| compound | symmetry | theory | smallest principal Drude plasma energy ħω_p [eV] |
|---|---|---|---|
| LuCrIr | P4_2mc, #105 | ML-DFT (r2SCAN) | 1.9 |
| InCu5Pt4Au3 | P1, #1 | ML-DFT (r2SCAN) | 4.9 |
| La8SnTe4S3 | R-3m | ML-r2SCAN+rVV10 | 1.9 |
| La8PtAu2 | C2/m, #12 | ML-DFT (r2SCAN) | 2.1 |